Surrogate-model predictions

monoclinic HfO2 (P21/c), P on the O site paired with Si in place of one Hf atom | estimated HSE06 (remark: shallow levels aren't counted) | -1/-3 level relative to the VBM 5.56 eV
anatase (TiO2), S occupying one O site and Nb occupying one Ti site side by side | surrogate HSE06 (remark: shallow levels aren't counted) | ε(+8/+7) referenced to the valence band edge 0.49 eV
4H-SiC, Al on C's site next to Bi on C's site | ML-HSE06 (remark: shallow levels aren't counted) | ε(+1/0) referenced to the valence band edge 1.28 eV
α-Al2O3, nearest-neighbor pair of an extra, interstitial Mn atom and Sr substituting for Al | ML-HSE06 (remark: shallow levels aren't counted) | ε(0/-1) referenced to the valence band edge 5.86 eV